Surrogate-model predictions

Within ML-r2SCAN+rVV10, HoHg (111) grown on TbZn (111) is found to have an interface separation energy of 2.9 J/m².
Within ML-r2SCAN+rVV10, P42/nmc Nb4O5(100) on R-3m TlSbTe2(10-14) (remark: this method failed a lab check: work of separation) is found to have an interface separation energy of 2.1 J/m².